Learned estimates of DFT results for known or invented materials (not simulated directly).

crystal & space group & method & remark & result \\
\hline
a-Dy$_{0.6}$Ga$_{0.4}$O$_{1.5}$ on In$_2$AsP & - & ML-r²SCAN with hybrid band edges & a learned potential made the glass; this method failed a lab check; 4f levels left out & barrier height for electrons going from In$_2$AsP to Dy$_{0.6}$Ga$_{0.4}$O$_{1.5}$ 2.2 eV \\
NiSb/diamond(100) interface & - & ML-r²SCAN with HSE06 band edges & this method failed a lab check & electron barrier height 4.5 eV \\
amorphous 48.3TeO$_2$·39.3ZrO$_2$·12.4Al$_2$O$_3$ & - & ML-r²SCAN+rVV10 & a learned potential made the glass & E$_{form}$ -2.4 eV per atom \\
Ag$_2$AuPSe$_4$(010) surface & Pmn2$_1$, #31 & ML-r2SCAN meta-GGA & - & ionization potential 5.2 eV \\
amorphous 70.3SnO$_2$·21.2In$_2$O$_3$·8.5SiO$_2$ & - & ML-r²SCAN+rVV10 & a learned potential made the glass & E$_{form}$ -1.8 eV per atom \\
amorphous Ge$_{30}$Te$_{53}$O$_{17}$ & - & ML-r²SCAN with HSE06's shift & a learned potential made the glass; this method failed a lab check & predicted Tauc gap 0.8 eV \\
1L α-In$_2$Se$_3$ (tetrahedral In down) contacted by Co(0001) & - & ML-r²SCAN+rVV10 with HSE06 band edges & this method failed a lab check & electron barrier height 0.1 eV \\
R-3m CdCl2(0001) on P6322 CaTa4O11(10-12) & - & ML-r²SCAN+rVV10 with HSE06 band edges & - & barrier height for holes going from CdCl$_2$ to CaTa$_4$O$_{11}$ -1.3 eV \\
AlSb/In0.25Al0.375Ga0.375As0.25Sb0.75 on GaSb(001) & - & ML-HSE06+SOC & this method failed a lab check & barrier height for holes going from AlSb to In$_{0.25}$Al$_{0.375}$Ga$_{0.375}$As$_{0.25}$Sb$_{0.75}$ -0.2 eV \\
F$_6$GaLiSr & P-4, #81 & ML-r2SCAN meta-GGA & - & average electron effective mass 0.6 m_e \\
N$_2$OSrW & P3$_1$, #144 & ML-TASK & - & predicted bandgap energy 1.6 eV \\
As$_2$LaSr$_7$(22-1) surface & C2/m, #12 & ML-r2SCAN meta-GGA & - & surface energy 0.4 J/m2 \\